1. KAgPb2Br6 (space group R3): ML-r2SCAN+rVV10 hole eff. mass 1.36 m₀
2. K2SnH2F8 (space group #14): ML-r2SCAN hole eff. mass 34 m₀
3. BaCa3O4 (space group Pm-3m): ML-r2SCAN hole eff. mass 1.03 m₀
4. AsPO5 (space group #2): ML-r2SCAN hole eff. mass 4.6 m₀